Within ML-r2SCAN, CoSrNaO3 (No. 12) is found to have a bulk modulus of elasticity of 82 GPa.
Rh4NiIn5 (No. 123) was studied in ML-r2SCAN, where its bulk modulus of elasticity equals 161 GPa.
Within ML-r2SCAN, Zn3Cu5 (Cmmm) is found to have a bulk modulus of elasticity of 140 GPa.
Within ML-r2SCAN, Ta4BC2S (No. 187) is found to have a bulk modulus of elasticity of 250 GPa.
Ca4Ru3Ga (No. 25) was studied in ML-r2SCAN, where its bulk modulus of elasticity equals 50 GPa.
Within ML-r2SCAN, Sc3Mg3IrCu2 (No. 189) is found to have a bulk modulus of elasticity of 81 GPa.
Within ML-r2SCAN, MgZr6In (P4/mmm) is found to have a bulk modulus of elasticity of 90 GPa.
Within ML-r²SCAN+rVV10, YAsTeO3 (No. 8) is found to have a bulk modulus of elasticity of 43 GPa.
KAg3Mn(CN)6 (No. 149) was studied in ML-r2SCAN, where its bulk modulus of elasticity equals 21 GPa.
Within ML-r2SCAN, SrZrAu (No. 129) is found to have a bulk modulus of elasticity of 50 GPa.
Within ML-r2SCAN, MnTl4Cu6I3O15 (No. 19) is found to have a bulk modulus of elasticity of 59 GPa.
Zr2Pd2Nb (P4/mbm) was studied in ML-r2SCAN, where its bulk modulus of elasticity equals 153 GPa.
Within ML-r²SCAN+rVV10, Ca14LuInTe7Se9 (No. 2) is found to have a bulk modulus of elasticity of 47 GPa.
C12H12Cl3N2Sb (No. 2) was studied in ML-r²SCAN+rVV10, where its bulk modulus of elasticity equals 13 GPa.
KSi2P3 (No. 15) was studied in ML-r²SCAN+rVV10, where its bulk modulus of elasticity equals 39 GPa.
Ru3Fe2 (R-3m) was studied in ML-r2SCAN, where its bulk modulus of elasticity equals 243 GPa.
MgTi9W3Au11 (No. 43) was studied in ML-r2SCAN, where its bulk modulus of elasticity equals 159 GPa.
Mn2P2O7 (dimanganese diphosphate) (No. 2) was studied in ML-r²SCAN+U, where its bulk modulus of elasticity equals 103 GPa.
Within ML-r²SCAN+rVV10, BaSr2Sn9S12 (No. 165) is found to have a bulk modulus of elasticity of 38 GPa.
Within ML-r2SCAN, Hf8Th2Ga2Cu9 (No. 47) is found to have a bulk modulus of elasticity of 125 GPa.
Pb2GeO(SeO3)2ClF (No. 4) was studied in ML-r2SCAN, where its bulk modulus of elasticity equals 42 GPa.
CoInTeO6 (No. 4) was studied in ML-r²SCAN+U, where its bulk modulus of elasticity equals 190 GPa.
Within ML-r2SCAN, CsHS2O7 (No. 14) is found to have a bulk modulus of elasticity of 13 GPa.
Hf5WC6 (No. 12) was studied in ML-r2SCAN, where its bulk modulus of elasticity equals 271 GPa.
Within ML-r2SCAN, RbBaF3 (P212121) is found to have a bulk modulus of elasticity of 34 GPa.
Within ML-r2SCAN, YSc2Se3 (No. 123) is found to have a bulk modulus of elasticity of 87 GPa.
Ba3SrZn2 (No. 99) was studied in ML-r2SCAN, where its bulk modulus of elasticity equals 15 GPa.
NbPd4Zn3 (No. 123) was studied in ML-r2SCAN, where its bulk modulus of elasticity equals 174 GPa.
KCo4PtWO10 (No. 2) was studied in ML-r²SCAN+U, where its bulk modulus of elasticity equals 82 GPa.
Ti4Zn7C2N2 (No. 166) was studied in ML-r2SCAN, where its bulk modulus of elasticity equals 142 GPa.
RhPt3Cu2 (P4/mmm) was studied in ML-r2SCAN, where its bulk modulus of elasticity equals 227 GPa.
double perovskite Eu2HoTaO6 was studied in ML-r2SCAN, where its bulk modulus of elasticity equals 160 GPa.